Calculated results with some random noise added

approximate HSE06 run on bixbyite Y2O3, O atom at an interstitial site beside Si substituting for Y (remark: the host may rearrange around Si_Y–O_i(+3)) finished: energy lowering upon pairing, Si_Y(+2) + O_i(+1) → Si_Y–O_i(+3) = 0.96 eV
approximate HSE06 run on α-quartz SiO2, complex of nitrogen at an oxygen site and a H_i interstitial finished: Fermi-level-dependent binding energy at the valence band's top = -0.23 eV
approximate HSE06 run on 4H-CSi, vanadium replacing Si neighboring a H interstitial finished: binding energy ((vanadium_Si–H_i)^{0} from vanadium_Si^{-1} + H_i^{+1}, isolated defects minus complex) = 1.91 eV
approximate HSE06 run on α-Al2O3, Ga substituting for Al paired with a Ge atom occupying an Al site finished: charge-neutral pair binding energy = 0.07 eV
approximate HSE06 run on wurtzite GaN, Al on Ga's site next to C on Ga's site finished: binding energy (positive if they attract) (between neutral defects) = 0.33 eV
approximate HSE06 run on monoclinic HfO2, first-neighbour pair formed by F on the O sublattice and interstitial H finished: neutral complex dissociation energy = 2.77 eV
approximate HSE06 run on rutile GeO2 (space group P42/mnm), Al_Ge-Sb_Ge pair finished: binding energy when E_F lies at the conduction band's bottom = 0.4 eV
approximate HSE06 run on wurtzite ZnO, Si substituting for Zn beside substitutional In on the Zn sublattice finished: binding energy (attraction positive) for In_Zn(+1) + Si_Zn(+2) → In_Zn–Si_Zn(+3) = -0.5 eV
approximate HSE06 run on c-Si, S on Si's site next to interstitial Si (remark: S_Si–Si_i(0) has rearranged away from the named sites) finished: binding energy with the Fermi level at the valence band's top = 1.03 eV
approximate HSE06 run on HfZrO4 (space group Pc), Al_Hf-V_O pair, an ordered alloy finished: E_B (neutral) = 4 eV
approximate HSE06 run on germanium, H_i defect as a nearest neighbour of one N atom in place of a host Ge atom finished: binding energy (positive if they attract) (Fermi level at mid-gap) = 2.5 eV
approximate HSE06 run on monoclinic Ga2O3, S on O's site next to Zr on Ga's site finished: binding energy (Fermi level at mid-gap) = 0.22 eV